Machine-learning estimates for real and hypothetical materials:

ML-r²SCAN predicts that Sr2LaScO5 (P212121) has a sub-bandgap reflectance of 0.11.

ML-r²SCAN gives Be2Na3P7 (P4/nmm) a sub-bandgap reflectance of 0.19.

ML-r2SCAN and r2SCAN+rVV10 gives CdCN3H6Cl3 (C2/c) a sub-bandgap reflectance of 0.065.

ML-r2SCAN+U and HSE06 predicts that V4ZnMgO10 (Amm2) has a sub-bandgap reflectance of 0.10.